# Output of a DFT surrogate for materials that may not exist

Calculations on neutral v_F in MnPaPu3F8 in I4mm, tetragonal (F-rich) with ML-r²SCAN yield an E_f of 5.8 eV.

Calculations on the amorphous Hf0.6La0.4O1.54N0.17–SiGe interface with ML-r2SCAN with hybrid band edges (remark: a learned potential made the glass; this method failed a lab check) yield a conduction-band offset ΔEc (Hf0.6La0.4O1.54N0.17 relative to SiGe) of 2.0 eV.

Calculations on Rh(111) on C-ended Ti3AlC(111) (antiperovskite structure) with ML-r2SCAN+rVV10 (remark: this method failed a lab check) yield an ideal work of separation of 5.4 J/m^2.

Calculations on Li3NbV2O9 in R3m, rhombohedral with ML-r²SCAN yield a high-frequency dielectric constant ε∞ (r2SCAN) of 4.2.

With ML-r2SCAN+rVV10 with HSE06 band edges, we obtain for monolayer GeS supported on Mo(110) (remark: this method failed a lab check) a ΦBn of 1.0 eV.

With an ML model of the study of adsorption in HSE06+D4 (starting from r2SCAN's structures), we obtain for the (01-12) surface of TaNbC2 in R-3m an E_ads(H) from HSE06+D4 of -0.3 eV.

Calculations on NaAc3Y3Ge2Se5 in Pm-3m with ML-r²SCAN yield an estimated energy gap of 0.0 eV.

Calculations on one germanium and one ruthenium atom with their lattice sites swapped in Sc6Cr6Ni2Ge6Ru3 in Amm2, orthorhombic (charge: 0) with ML-r²SCAN yield a formation energy of a pair of neighbouring anti-site defects of 0.9 eV.

Calculations on MnGe2Te2V2 in P-4m2, tetragonal with ML-HSE yield an estimated energy gap of 0.0 eV.

Calculations on double-layer Nb3WSe8 with ML-r2SCAN+rVV10 (remark: this method failed a lab check) yield a W_sep of 0.37 J/m^2.

With ML-r2SCAN+rVV10, we obtain for Ti2CO2 in P2_1/m, monoclinic an E_f of -2.4 eV/atom.

With ML-r²SCAN, we obtain for LiTiCu2S4 in P-3m1 an E_f of -1.0 eV/atom.

Calculations on Bi4Pt3O12 in Aea2 with ML-DD-r2SCANH with spin-orbit coupling yield an estimated energy gap of 1.9 eV.

Calculations on hexagonal Tl(0001) on a triclinic HfZrO4(110) [baddeleyite (110)] substrate with ML-r2SCAN+rVV10 with HSE06 band edges (remark: this method failed a lab check) yield a ΦBn of 1.8 eV.

Calculations on amorphous Si90Mg10 oxynitride with 20% N with an ML model of a learned potential yield a density of 2.5 g/cm³.

With ML-r2SCAN+rVV10 with HSE06 band edges, we obtain for monolayer WSe2 supported on Rh(110) (remark: this method failed a lab check) a ΦBn of 0.9 eV.

Calculations on W(110) on SrMoO3(110) (cubic perovskite structure) with ML-r2SCAN+rVV10 (remark: this method failed a lab check) yield an ideal work of separation of 2.9 J/m^2.

Calculations on TiN(001) bonded to BaO-terminated BaSnO3(001) (cubic perovskite structure) with ML-r2SCAN+rVV10 (remark: this method failed a lab check) yield an ideal work of separation of 0.7 J/m^2.

With ML-HSE, we obtain for Na on Li's site in Li3BN2 in P21/c (remark: further charges may be stable) a (+1/0) thermodynamic transition level above the valence band edge of 0.5 eV.

Calculations on a tetragonal TaO2(100)/hexagonal BeO(10-10) stack with ML-r2SCAN+rVV10 (remark: this method failed a lab check) yield an ideal work of separation of 1.0 J/m^2.

Calculations on neutral v_Fe in AgFeS4 in P2_1/c, monoclinic (Fe-rich) with ML-r²SCAN yield an E_f of 1.3 eV.

With ML-r2SCAN+rVV10, we obtain for Zn2Cd8Sb3As17 in C2, monoclinic an E_f of -0.1 eV/atom.

Calculations on bilayer TaS2I2 with ML-r2SCAN+rVV10 (remark: this method failed a lab check) yield a W_sep of 0.23 J/m^2.

With ML-r2SCAN+rVV10, we obtain for In2PoS2 in I41md an E_f of -0.6 eV/atom.

Calculations on Si0.03125Ge0.96875/Ge on GaAs(110) with ML-HSE06 + spin-orbit coupling (remark: this method failed a lab check) yield a CBO (Ge − Si0.03125Ge0.96875) of 0.0 eV.

Calculations on an amorphous SiO2–HfO2 dielectric stack incorporating a layer of Ge–Eu–O with cation fractions of 75% Ge and 25% Eu with ML-r²SCAN (remark: a learned potential made the glass; this method failed a lab check; the HfO2 is largely crystalline) yield a gate threshold voltage shift of -0.18 V.

Calculations on the β-AlxIn1−xGaO3 (x = 0.75)/β-(AlxGa1−x)2O3 (x = 0.625) heterojunction grown on β-Al0.75Ga1.25O3(010) with an ML model of a dielectric-dependent hybrid + spin-orbit coupling (remark: this method failed a lab check) yield a VBO (β-Al0.75In0.25GaO3 − β-Al1.25Ga0.75O3) of 0.1 eV.

Calculations on CaScAlSiO6 in P2_1/c, monoclinic with ML-r²SCAN yield an elastic shear modulus of 69 GPa.

With ML-r2SCAN+rVV10 with HSE06 band edges, we obtain for monolayer WSSe (Se side down) supported on Sb(01-12) (remark: this method failed a lab check) a ΦBn of 0.9 eV.

With ML-HSE, we obtain for the (013) facet of K2Pd3S4 in Fmmm, orthorhombic (from the bulk band edges) an ionization potential (IP) of 5.3 eV.

Calculations on PSiO4 in Cmce, orthorhombic with ML-r²SCAN yield a clamped-ion dielectric permittivity ε(∞) of 2.4.

With ML-r2SCAN+rVV10, we obtain for a tetragonal CrO2(100)/rhombohedral LaAlO3(01-12) stack (remark: this method failed a lab check) an ideal work of separation of 1.9 J/m^2.